ML estimates for real and hypothetical materials (not simulated directly).

BaSi2SnSeS3 (No. 1) was studied in ML-r²SCAN and r²SCAN+rVV10, where its index of refraction (n) equals 2.57.
Within ML-HSE06, dibarium trisilicate (No. 4) is found to have an index of refraction (n) of 1.616.
Within ML-HSE06, Be2PdSe2S (No. 115) is found to have an index of refraction (n) of 2.66.
Rb2NaSi2AgF12 (No. 148) was studied in ML-r2SCAN, where its index of refraction (n) equals 1.405.
LiGa(SO4)2 (No. 2) was studied in ML-HSE06, where its index of refraction (n) equals 1.610.
Within ML-r2SCAN, KBPO4F (No. 9) is found to have an index of refraction (n) of 1.499.
CaVWO5 (No. 2) was studied in ML-HSE06, where its index of refraction (n) equals 2.43.
Within ML-HSE06, NaPtPS4 (No. 140) is found to have an index of refraction (n) of 2.16.
Within ML-HSE06, cubic Ni3B7O13Br is found to have an index of refraction (n) of 1.88.
Within ML-HSE06, ZnHgSe4S4 (P2/m) is found to have an index of refraction (n) of 2.71.
Rb5TlCl6 (No. 12) was studied in ML-r²SCAN and r²SCAN+rVV10, where its index of refraction (n) equals 1.574.
Within ML-r²SCAN and r²SCAN+rVV10, K6HgSe4 (P63mc) is found to have an index of refraction (n) of 1.99.
Li5NbVCuS4F8 (No. 2) was studied in ML-r2SCAN, where its index of refraction (n) equals 2.23.
AlSnMo2O9 (No. 1) was studied in ML-HSE06, where its index of refraction (n) equals 2.10.
Rb4TiTe4 (No. 121) was studied in ML-r²SCAN and r²SCAN+rVV10, where its index of refraction (n) equals 2.04.
tetraphosphorus triselenide (No. 11) was studied in ML-r²SCAN and r²SCAN+rVV10, where its index of refraction (n) equals 2.48.